1. Pd6Au5Ga in Immm: ML-r²SCAN interband ε2 (1 eV) 31